Properties predicted by machine learning for real and hypothetical materials (not first-principles results):

CuMgSb4 in P4/mmm by ML-r2SCAN+rVV10 → estimated band gap 0.00 eV
Ni6PSc12SiSr in P2_1/m by ML-r2SCAN meta-GGA → estimated band gap 0.00 eV